Machine-learning estimates (not simulated directly)

At the ML-r2SCAN level, YRuF₆ (space group R3̄) shows an effective mass of holes in the c direction of 15.8 mₑ. At the ML-r²SCAN+U level, Gd₂Hf₂Mn₃B₃Sb₅O₃₀ (space group P2) shows an isochoric specific heat capacity (298 K) of 0.402 kJ/(kg K). At the ML-r2SCAN level, KBrF₆ (space group R3̄m) shows a density-of-states mass m_d* for holes of 8.3 mₑ. At the ML-r2SCAN level, Y6P2TeO3 (space group C2/m) shows an imaginary dielectric function ε_2 (interband only) at 1.5 eV of 8.4.